formula; symmetry; case; theory; result
PdSn2O6; C2/c; -; ML-r2SCAN+U; bulk modulus K 141 GPa
Hf4InC2As; P-6m2; (20-21) surface; ML-DFT-r2SCAN; work function 3.84 eV